{"formula": "Ir5YTa6", "sg": "Immm, No. 71", "xc": "ML-r2SCAN", "interband ε2 (1 eV)": 32.5}
{"formula": "Sc6SbAs2S3", "sg": "C2/m, No. 12", "xc": "ML-r2SCAN", "interband ε2 (1 eV)": 6.7}
{"formula": "Ga3Cd17Al6K2", "sg": "R3m, No. 160", "xc": "ML-r2SCAN", "interband ε2 (1 eV)": 73}
{"formula": "Sn2Au2Sr3", "sg": "C2/m, No. 12", "xc": "ML-r2SCAN", "interband ε2 (1 eV)": 15.3}
{"formula": "Pd3Rh3Ge2Si", "sg": "P-62m, No. 189", "xc": "ML-r2SCAN", "interband ε2 (1 eV)": 32.1}
{"formula": "ordered Mg0.5Zn0.5CdHgBi2", "sg": "R-3m, No. 166", "xc": "ML-r²SCAN+rVV10", "interband ε2 (1 eV)": 25.3}
{"formula": "GaZn2Ir5P2", "sg": "P4/mbm, No. 127", "xc": "ML-r2SCAN", "interband ε2 (1 eV)": 28.9}
{"formula": "IrAgMn4", "sg": "C2/m", "xc": "ML-r2SCAN", "interband ε2 (1 eV)": 29.9}
{"formula": "GaRuBa2N", "sg": "P4mm, No. 99", "xc": "ML-r2SCAN", "interband ε2 (1 eV)": 28.4}
{"formula": "NbTa4B3", "sg": "P4/mmm, No. 123", "xc": "ML-r2SCAN", "interband ε2 (1 eV)": 31.5}
{"formula": "AuInCa2", "sg": "P4/mmm, No. 123", "xc": "ML-r2SCAN", "interband ε2 (1 eV)": 15.7}
{"formula": "In2SiPIr4", "sg": "Pmmn, No. 59", "xc": "ML-r2SCAN", "interband ε2 (1 eV)": 21.0}